However they are worded, all statements below give machine-learned estimates of the named method's results, not calculations or measurements. Some random noise has been added.

Question: For As on Cd's site next to S on Te's site in zinc-blende CdTe (F-43m), what is the E_b (neutral defects, positive if bound) in ML-predicted DFT-HSE06? Answer: 0.3 eV.
We report the ML-predicted DFT-HSE06 E_b (neutral defects, positive = bound) for the Hf-Mn pair (Hf_Cu–Mnᵢ) in cuprite (Cu₂O) as 2.3 eV.
ML-predicted DFT-HSE06 | P on Se's site next to interstitial Nb in zinc-blende ZnSe (F-43m) | binding energy (positive if they attract) (between neutral defects) | 2.9 eV
Method: ML-predicted DFT-HSE06; property: binding energy (neutral defects, energy released on pairing); structure: the S_i–In_La pair in hexagonal La2O3; value: 1.1 eV.
Density functional theory with ML-predicted DFT-HSE06 puts the pair binding strength (energy by which the neutral pair lies below its separate neutral constituents) for substitutional Cl on the Se site and one H atom in place of a host Se atom side by side in 1L MoSe₂ at about 1.08 eV.
Within the ML-predicted DFT-HSE06 approximation, the association energy (neutral defects, positive if bound) for H on S's site next to interstitial Nb in zinc-blende ZnS (F-43m) takes the value 2.9 eV.
We consider a complex of an added W atom on top of the layer and an extra Fe atom on the monolayer at nearest-neighbour separation in 1L MoTe₂, for which the ML-predicted DFT-HSE06 neutral-state binding energy is about 0.9 eV.
Next is interstitial Cu next to interstitial Ti in 2H-WS2 (P63/mmc), where ML-predicted DFT-HSE06 puts the binding energy for neutral pair from neutral constituents (isolated defects minus complex) at about 0.7 eV.
ML-predicted DFT-HSE06 predicts the binding energy (positive if they attract) (between neutral defects) for a complex of an O substitutional on S and a Ni substitutional on Zn in cubic ZnS to be 0.8 eV.
The ML-predicted DFT-HSE06 value of the E$_{bind}$ (neutral pair from neutral constituents, positive = bound) for interstitial Fe complexed with a Zn-on-Ge substitution in α-quartz GeO$_{2}$ (P3$_{1}$21) is 6.71 eV.
We report the ML-predicted DFT-HSE06 binding energy for neutral pair from neutral constituents (positive if bound) for Sr replacing Ga adjacent to Cl replacing P in GaP as about 3.5 eV.
System: interstitial F complexed with a Ga substitutional on B in h-BN; functional: ML-predicted DFT-HSE06; binding energy (positive if they attract) (between neutral defects): about 1.8 eV.
